Estimates, from a fitted model

For each compound: ML-estimated linear thermal expansion coefficient [10⁻⁶/K]; ML-estimated highest phonon frequency [meV]; ML-estimated volume per atom V₀ [Å^3]; ML-estimated hardness [HV]; ML-estimated energy of formation [eV/atom]
lanthanum germanide (LaGe2) (I4_1/amd): 14.5 28 23.4 273 -0.70
MgCu7: 16.7 37 12.51 300 -0.05
hafnium zirconium carbide (Hf0.91Zr0.09C): 7.1 72 12.79 2820 -1.09
Nd-Be compound NdBe13: 8.5 110 9.87 1321 -0.15
NbZr3DySr2O12: 8.6 100 13.39 904 -3.58
Pr2Fe2Se2S3: 13.1 42 21.4 279 -1.48
Eu2Se4O11: 16.2 110 14.98 365 -1.75